* GaAs/Si$_{0.375}$Ge$_{0.625}$ heterostructure, pseudomorphic on Ge(110): ML-HSE06+SOC (remark: this method failed a lab check) CBM of Si$_{0.375}$Ge$_{0.625}$ relative to GaAs -0.07 eV
* In$_{0.125}$Al$_{0.875}$As$_{0.25}$Sb$_{0.75}$/GaSb heterostructure, pseudomorphic on Al$_{0.8125}$Ga$_{0.1875}$Sb(001): ML-HSE06+SOC (remark: this method failed a lab check) CBM of GaSb relative to In$_{0.125}$Al$_{0.875}$As$_{0.25}$Sb$_{0.75}$ -0.41 eV
* In$_{0.875}$Ga$_{0.125}$As$_{0.5}$Sb$_{0.5}$/In$_{0.25}$Al$_{0.75}$As$_{0.3125}$Sb$_{0.6875}$ heterostructure, pseudomorphic on Al$_{0.8125}$Ga$_{0.1875}$Sb(001): ML-HSE06+SOC (remark: this method failed a lab check) CBM of In$_{0.25}$Al$_{0.75}$As$_{0.3125}$Sb$_{0.6875}$ relative to In$_{0.875}$Ga$_{0.125}$As$_{0.5}$Sb$_{0.5}$ 1.01 eV
* Si$_{0.375}$Ge$_{0.625}$/Ge heterostructure, pseudomorphic on Si$_{0.75}$Ge$_{0.25}$(001): ML-HSE06+SOC (remark: this method failed a lab check) CBM of Ge relative to Si$_{0.375}$Ge$_{0.625}$ 0.16 eV
* GaAs/GaP heterostructure, pseudomorphic on Cd$_{0.4375}$Mg$_{0.5625}$S(110): ML-HSE06+SOC (remark: this method failed a lab check) CBM of GaP relative to GaAs 0.18 eV
* Si0.15625Ge0.84375/Si0.875Sn0.125 on Ge0.9Sn0.1(001): ML-HSE06+SOC (remark: this method failed a lab check) CBM of Si$_{0.875}$Sn$_{0.125}$ relative to Si$_{0.15625}$Ge$_{0.84375}$ -0.46 eV
* In$_{0.0625}$Al$_{0.9375}$As/GaAs heterostructure, pseudomorphic on GaAs$_{0.625}$P$_{0.375}$(110): ML-HSE06+SOC (remark: this method failed a lab check) CBM of GaAs relative to In$_{0.0625}$Al$_{0.9375}$As 0.20 eV
* AlP$_{0.75}$Sb$_{0.25}$/In$_{0.875}$Al$_{0.125}$As$_{0.375}$Sb$_{0.625}$ heterostructure, pseudomorphic on GaAs(001): ML-HSE06+SOC (remark: this method failed a lab check) CBM of In$_{0.875}$Al$_{0.125}$As$_{0.375}$Sb$_{0.625}$ relative to AlP$_{0.75}$Sb$_{0.25}$ -0.18 eV